Estimates for ideal, clean interfaces

hexagonal Dy (0001) on cubic ThGe (100) by ML-estimated r2SCAN+rVV10 → work of separation 2.26 J m-2
P-31m SrSb2O6(10-12) on Cmc21 Bi2GeO5(100) by ML-estimated r2SCAN+rVV10 → work of separation 1.75 J m-2
Fe(110) on Si3N4(0001) (α-silicon nitride structure) by ML-estimated r2SCAN+rVV10 (remark: this method failed its lab check) → work of separation 2.7 J m-2
tetragonal ZnGa$_{2}$Se$_{4}$ (100) on tetragonal AgAuF$_{4}$ (100) by ML-estimated r2SCAN+rVV10 → work of separation 0.98 J m-2
hexagonal MnAs (10-10) on cubic Co$_{2}$FeAl (110) by ML-estimated r2SCAN+rVV10 → work of separation 2.37 J m-2
hexagonal YCu$_{5}$ (0001) on orthorhombic CsCuO (010) by ML-estimated r2SCAN+rVV10 (remark: this method failed a lab check: work of separation) → work of separation 0.47 J m-2
P63/mmc Ti3Al(0001) on Fm-3m BaF2(111) by ML-estimated r2SCAN+rVV10 (remark: this method failed a lab check: work of separation) → work of separation 0.94 J m-2
rhombohedral Ti$_{2}$O$_{3}$ (0001) on tetragonal Bi$_{2}$O$_{2}$Se (103) by ML-estimated r2SCAN+rVV10 (remark: this method failed a lab check: work of separation) → work of separation 2.21 J m-2
cubic YSe (100) on tetragonal CoSn$_{2}$ (101) by ML-estimated r2SCAN+rVV10 → work of separation 1.36 J m-2
cubic PbSe (111) on tetragonal PbTiO$_{3}$ (100) by ML-estimated r2SCAN+rVV10 → work of separation 0.65 J m-2
hexagonal LiPd (10-10) on orthorhombic SrSnO$_{3}$ (001) by ML-estimated r2SCAN+rVV10 (remark: this method failed a lab check: work of separation) → work of separation 1.77 J m-2
tetragonal ZrH$_{2}$ (101) on cubic BAs (111)A by ML-estimated r2SCAN+rVV10 (remark: this method failed a lab check: work of separation) → work of separation 2.82 J m-2
tetragonal AuI (001) on cubic BP (100) by ML-estimated r2SCAN+rVV10 → work of separation 0.29 J m-2
cubic Nb (111) on tetragonal Ta$_{2}$Ni (101) by ML-estimated r2SCAN+rVV10 → work of separation 5.27 J m-2
orthorhombic BaAu$_{2}$P$_{4}$ (001) on cubic Li$_{2}$AgSb (110) by ML-estimated r2SCAN+rVV10 → work of separation 1.11 J m-2
Ga(010) on NbSi2(11−21) (C40 structure) by ML-estimated r2SCAN+rVV10 (remark: this method has passed no lab check, and failed one on pairs that react) → work of separation 2.29 J m-2
Pm-3m HoHg(100) on P4/nmm BiOI(001) by ML-estimated r2SCAN+rVV10 (remark: this method failed a lab check: work of separation) → work of separation 1.47 J m-2
hexagonal Tm (10-10) on tetragonal Ni$_{2}$B (110) by ML-estimated r2SCAN+rVV10 → work of separation 4.3 J m-2
cubic LiTl (110) on hexagonal ZrTe (11-20) by ML-estimated r2SCAN+rVV10 → work of separation 1.1 J m-2
Pm-3n Nb3Te(111) on R-3m Bi2Te3(0001) by ML-estimated r2SCAN+rVV10 (remark: this method failed a lab check: work of separation) → work of separation 2.11 J m-2
cubic MgAu (100) on hexagonal HfB$_{2}$ (10-11) by ML-estimated r2SCAN+rVV10 → work of separation 2.32 J m-2
tetragonal Ti$_{4}$O$_{5}$ (101) on cubic InTe (111) by ML-estimated r2SCAN+rVV10 → work of separation 2.29 J m-2
cubic InSb (111)A on hexagonal GaS (0001) by ML-estimated r2SCAN+rVV10 → work of separation 0.25 J m-2
Cmcm VB(001) on P4/mmm BaNb4O6(100) by ML-estimated r2SCAN+rVV10 → work of separation 3.66 J m-2